ML-DFT-HSE06 gives RhCaF5 (P21/c) a predicted energy gap of 3.63 eV.